compound & space group & system & method & remark & transition level below conduction band (0/-1) [eV] \\
\hline
tetragonal ordered Hf$_{0.5}$Ti$_{0.5}$O$_{2}$ & I4$_{1}$/a, No. 88 & zinc-for-hafnium substitution & ML-r²SCAN with HSE06 band edges & further charges may be stable & 4.2 \\